PbZrO3(001) (Pbam) covered by BaWO4(001) (I41/a) was studied in ML-r2SCAN+rVV10 (remark: this method failed a lab check), where its ideal work of separation equals 1.24 J/m^2. Cu2SnS3(010) (Cc) covered by ZnGeN2(010) (Pna21) was studied in ML-r2SCAN+rVV10 (remark: this method failed a lab check), where its ideal work of separation equals 1.48 J/m^2. Within ML-r2SCAN+rVV10, HgF2(111) (Fm-3m) covered by ScAlN2(010) (Pmc21) [wurtzite (10-10)] (remark: this method failed a lab check) is found to have an ideal work of separation of 2.57 J/m^2. Within ML-r2SCAN+rVV10, Fm-3m CaS(100) on Fd-3m Co3O4(100) (remark: this method failed a lab check) is found to have an ideal work of separation of 1.63 J/m^2.